At the ML-r²SCAN level, a film of crystalline Hf3Ta on amorphous Al2O3 (remark: a learned potential made the glass; this method failed a lab check) shows a Φ_m,eff of 3.7 eV.

At the ML-r²SCAN level, a film of crystalline HfSc on amorphous ZrO2, with 7 O/nm² at the interface (remark: a learned potential made the glass; this method failed a lab check) shows a Φ_m,eff of 3.4 eV.

At the ML-r²SCAN level, a film of largely disordered Ru3Sr on amorphous Al2O3 (remark: a learned potential made the glass; this method failed a lab check) shows a Φ_m,eff of 3.4 eV.

According to ML-r²SCAN, Y3Nb on amorphous ZrO2 (remark: a learned potential made the glass; this method failed a lab check) has a Φ_m,eff of 3.6 eV.

According to ML-r²SCAN, a film of crystalline Ag3Ti on amorphous Al2O3, with 2 O/nm² at the interface (remark: a learned potential made the glass; this method failed a lab check) has a Φ_m,eff of 4.4 eV.

According to ML-r²SCAN, a film of largely disordered PbRh on amorphous HfSiO4, with 4.5 O/nm² at the interface (remark: a learned potential made the glass; this method failed a lab check) has a Φ_m,eff of 5.3 eV.

At the ML-r²SCAN level, a film of W3P on amorphous HfSiO4 (remark: a learned potential made the glass; this method failed a lab check) shows a Φ_m,eff of 4.4 eV.

According to ML-r²SCAN, a film of IrV on amorphous ZrO2 (remark: a learned potential made the glass; this method failed a lab check) has a Φ_m,eff of 4.3 eV.

According to ML-r²SCAN, a film of largely disordered Tl on amorphous HfO2 (remark: a learned potential made the glass; this method failed a lab check) has a Φ_m,eff of 3.9 eV.

At the ML-r²SCAN level, Co3Bi on amorphous HfO2 (remark: a learned potential made the glass; this method failed a lab check) shows a Φ_m,eff of 4.3 eV.

At the ML-r²SCAN level, a film of HfPb on amorphous Al2O3 (remark: a learned potential made the glass; this method failed a lab check) shows a Φ_m,eff of 4.1 eV.

According to ML-r²SCAN, a film of crystalline NbBeC2 on amorphous Al2O3, with 4.5 O/nm² at the interface (remark: a learned potential made the glass; this method failed a lab check) has a Φ_m,eff of 4.1 eV.

According to ML-r²SCAN, a film of TaPt on amorphous ZrO2 (remark: a learned potential made the glass; this method failed a lab check) has a Φ_m,eff of 4.1 eV.

At the ML-r²SCAN level, a film of FeBa on amorphous ZrO2 (remark: a learned potential made the glass; this method failed a lab check) shows a Φ_m,eff of 3.6 eV.

According to ML-r²SCAN, a film of Ni3Re on amorphous HfO2 (remark: a learned potential made the glass; this method failed a lab check) has a Φ_m,eff of 4.3 eV.

According to ML-r²SCAN, a film of largely disordered Ba3Al on amorphous HfSiO4, with 7 O/nm² at the interface (remark: a learned potential made the glass; this method failed a lab check) has a Φ_m,eff of 3.5 eV.

At the ML-r²SCAN level, a film of Ni3Ca on amorphous SiO2 (remark: a learned potential made the glass; this method failed a lab check) shows a Φ_m,eff of 3.2 eV.

According to ML-r²SCAN, Hf3V on amorphous ZrO2 with 7 O/nm² between them (remark: a learned potential made the glass; this method failed a lab check) has a Φ_m,eff of 3.6 eV.

According to ML-r²SCAN, crystalline HfNbN2 on amorphous HfSiO4 with 7 O/nm² between them (remark: a learned potential made the glass; this method failed a lab check) has a Φ_m,eff of 5.1 eV.

According to ML-r²SCAN, a film of CoAu on amorphous HfSiO4 (remark: a learned potential made the glass; this method failed a lab check) has a Φ_m,eff of 4.9 eV.

At the ML-r²SCAN level, Ta3Bi on amorphous ZrO2 (remark: a learned potential made the glass; this method failed a lab check) shows a Φ_m,eff of 4.1 eV.

According to ML-r²SCAN, a film of AuSi on amorphous ZrO2 (remark: a learned potential made the glass; this method failed a lab check) has a Φ_m,eff of 4.1 eV.

At the ML-r²SCAN level, a film of crystalline ZrCr on amorphous HfO2, with 2 O/nm² at the interface (remark: a learned potential made the glass; this method failed a lab check) shows a Φ_m,eff of 3.6 eV.

At the ML-r²SCAN level, a film of Sr3Ni on amorphous SiO2 (remark: a learned potential made the glass; this method failed a lab check) shows a Φ_m,eff of 2.9 eV.